Estimates, from a fitted model

# ML-estimated volume per atom [Å³]; ML-estimated Debye temperature [kelvins]; ML-estimated room-temperature thermal conductivity [W/m·K]; ML-estimated shear modulus [gigapascals]; ML-estimated formation enthalpy [eV/atom]
Ca3Al5H21: 10.20, 571, 4.5, 28.5, -0.24
CuGe2Te12P2: 31.3, 154, 1.1, 11.4, -0.02
PdBr3: 27.7, 139, 1.7, 8.0, -0.39
MnW: 13.62, 368, 22, 110, 0.05
KCuAsO4: 14.91, 318, 2.8, 21.9, -1.54
cubic K3VP3BrO9 (P213): 16.28, 350, 1.6, 21.3, -2.50
rhombohedral YbZn3B6PO12 (R3m): 9.93, 631, 7.1, 85, -2.52
Ge2N2Sr: 16.28, 397, 4.9, 52, -0.53
CuVSbO6: 11.13, 473, 4.3, 61, -1.70
CdSiN2: 11.79, 556, 14, 92, -0.72
Zr2Pt12S7: 16.83, 222, 5.6, 44.4, -0.57
ordered Cs0.5K0.5Cl: 34.9, 176, 1.4, 8.5, -2.28
Pt2Si4Y5: 21.1, 344, 5.2, 61, -1.08
K2BaH2Br4O: 25.8, 167, 0.65, 8.7, -1.84
monoclinic Y4I5O (C2/m): 31.3, 165, 0.9, 15.3, -1.82
Cs3Er3P4S16: 26.8, 198, 0.9, 12.2, -1.29
monoclinic Al0.76Fe0.24PH6CNO5 (P21/c): 8.86, 463, 1.8, 20.9, -1.37
Na2MgZrSi0.6Ti1.4O7F2: 11.77, 544, 1.8, 56, -3.22
TePH9Si3OF4: 14.06, 200, 1.2, 5.1, -1.04
Sb3Si2Dy3Ni2Pt3: 18.88, 254, 12, 47.4, -0.92
FeAl2Si2O8: 13.00, 571, 3.4, 46.4, -2.99
NaCaSb: 29.2, 267, 2.2, 22.6, -0.91
C9H8F3BN2: 10.41, 280, 2.1, 5.8, -0.41
Mg2Mo2O7: 13.44, 433, 3.2, 38.2, -2.42
Cs1.26Rb0.74KMoF6: 19.38, 237, 1.0, 15.1, -2.93
Al5Ag6B3H5O4: 11.87, 339, 6.2, 37.0, -0.97
Cs2S2W2O13: 16.21, 247, 1.6, 21.3, -1.96
Ag0.4Cu0.6: 13.93, 272, 290, 36.8, 0.04
F5RbTe7: 25.4, 157, 0.9, 10.7, -1.22
CsCrIrS2O10: 14.52, 299, 2.6, 25.7, -1.66
NaCr0.8In0.2S2: 18.27, 358, 1.8, 35.4, -1.13
SbPPt5: 15.92, 200, 11, 42.0, -0.40